Surrogate-model predictions

zinc-blende CdTe in F-43m, Ga_Te-Zr_Cd pair by estimated HSE06 → binding energy (Fermi level at the conduction band's bottom) 0.88 eV
bixbyite In2O3, P on O's site next to a vacancy of O by ML-HSE06 → complex binding energy, P_O(+1) + v_O(+2) → P_O–v_O(+3) 0.08 eV
monoclinic HfO2, Be_i-Fe_i pair by ML-estimated HSE06 → pair binding energy (Be_i(+2) + Fe_i(+1) → Be_i–Fe_i(+3)) -0.32 eV
bulk 2H-WSe2, Ba-on-W substitution and the Mg_W substitutional defect on neighbouring sites by estimated HSE06 → binding energy (Fermi level at mid-gap) 1.48 eV
cuprite Cu2O, single Sn atom replacing Cu paired with an extra Co atom between lattice sites at nearest-neighbour distance by ML-estimated HSE06 → binding energy for Sn_Cu(+1) + Co_i(0) → Sn_Cu–Co_i(+1) 0.35 eV
3C-SiC, Zn_C-K_i complex by ML-estimated HSE06 → binding energy evaluated at mid-gap 1.07 eV
wurtzite AlN, Na on the Al sublattice as a nearest neighbour of interstitial H by ML-HSE06 → reaction energy gain for Na_Al(-1) + H_i(+1) → Na_Al–H_i(0) 1.9 eV
silicon, interstitial H paired with an extra, interstitial Ni atom by ML-predicted HSE06 → stabilization energy of the pair in H_i(+1) + Ni_i(0) → H_i–Ni_i(+1) 0.26 eV
α-Al2O3, complex of Si at an Al site and Si substituting for O by estimated HSE06 → binding energy (positive if they attract) (between neutral defects) 4.99 eV
CuAu-type InGaAs2, N atom at an interstitial site paired with interstitial O, an ordered alloy by ML-estimated HSE06 → binding energy of the neutral pair 0.58 eV
monoclinic ZrO2 in P21/c, H interstitial in the first coordination shell of the N_i defect by ML-predicted HSE06 → binding energy associated with H_i(+1) + N_i(+1) → H_i–N_i(+2) 0.19 eV
HfZrO4 in Pc, substitutional La on the Hf site paired with an extra Hf atom between lattice sites at nearest-neighbour distance, an ordered alloy by estimated HSE06 → binding energy (positive if they attract) (La_Hf(-1) + Hf_i(-2) → La_Hf–Hf_i(-3)) 0.28 eV
diamond (C), F_C substitution next to Ge on the C site by ML-estimated HSE06 → pair binding energy (F_C(+2) + Ge_C(0) → F_C–Ge_C(+2)) 2.12 eV
wurtzite GaN, nearest-neighbor pair of Sr substituting for Ga and substitutional Mn on the Ga sublattice by ML-estimated HSE06 → binding energy of the pair in charge state -2 -0.4 eV
cassiterite (SnO2), In on Sn's site next to Ti on Sn's site by ML-estimated HSE06 → binding energy of the complex formed via In_Sn(-1) + Ti_Sn(0) → In_Sn–Ti_Sn(-1) 0.15 eV